| compound | space group | method | electron effective mass m* [m_e] |
|---|---|---|---|
| LiCu3ZrSe4 | P-43m | ML-DFT (r2SCAN) | 0.73 |
| trigonal Rb3Y(BO3)2 | No. 164 | ML-r²SCAN+rVV10 | 0.57 |
| trigonal K3U2NpO9 | No. 164 | ML-r²SCAN+U | 13.6 |
| orthorhombic CsLa(BH4)4 | No. 63 | ML-DFT (r2SCAN) | 3.5 |
| orthorhombic ordered Ba0.25Sr0.25Ca0.5Se | No. 74 | ML-r²SCAN+rVV10 | 0.42 |
| orthorhombic PbIn6S10 | No. 36 | ML-r²SCAN+rVV10 | 0.50 |
| BaCaSbH4F13 | R-3m | ML-DFT (r2SCAN) | 1.12 |
| monoclinic K2Y(CO3)(NO4) | No. 11 | ML-DFT (r2SCAN) | 9.4 |